{"compound": "a-C:H (29 at.% H, 1.947 g/cc)", "method": "ML-r2SCAN+rVV10", "remark": "a learned potential made the glass", "E [GPa]": 163}
{"compound": "orthorhombic CuPtK", "space_group": "Imma", "method": "ML-r2SCAN+rVV10", "rigidity modulus [GPa]": 37.4}
{"compound": "interface of KNb₀.₇₅Sb₀.₂₅O₃ with La₀.₅Y₀.₅ScO₃, pseudomorphic on AgNbO₃(001)", "method": "an ML model of a dielectric-dependent hybrid with spin–orbit coupling", "remark": "this method failed a lab check", "valence band offset of KNb₀.₇₅Sb₀.₂₅O₃ with respect to La₀.₅Y₀.₅ScO₃ [eV]": -0.32}
{"compound": "amorphous Ga65Lu35 oxide", "method": "ML-r2SCAN+rVV10", "remark": "a learned potential made the glass", "E [GPa]": 110}
{"compound": "hexagonal actinium fluoride", "space_group": "P6₃/m", "system": "point defect Br_F", "method": "ML-HSE06", "remark": "further charges may be stable", "E(+/0) - E_VBM [eV]": 2.00}
{"compound": "triclinic In₃Ta₄LaO₁₆", "space_group": "P1", "method": "ML-r²SCAN", "remark": "without LO-TO splitting", "highest Γ-point phonon frequency [cm-1]": 851}
{"compound": "orthorhombic PtY₅Sb₂", "space_group": "Pnma", "system": "(001) facet", "method": "ML-r²SCAN", "electron work function [eV]": 3.02}
{"compound": "F-43m BeSe(110) on P63/mmc InSe(0001), fit 2", "method": "ML-r2SCAN+rVV10 with HSE06 band edges", "valence band offset of BeSe with respect to InSe [eV]": -0.77}
{"compound": "monolayer ZrSe3 on NiSi2(111)", "method": "ML-r2SCAN+rVV10", "unrelaxed W_sep [J m-2]": 0.99}
{"compound": "diamond(001) contacted by RuGa", "method": "ML-r2SCAN with HSE06 band edges", "remark": "this method failed a lab check", "Schottky barrier height for electrons [eV]": 4.58}
{"compound": "tetragonal In₂ZnCuLa", "space_group": "I4̄m2", "method": "ML-r²SCAN", "plasma frequency ω_p [eV]": 5.27}
{"compound": "tetragonal Ag₄Al₃Mg", "space_group": "I4/mmm", "method": "ML-r²SCAN", "rigidity modulus [GPa]": 30.8}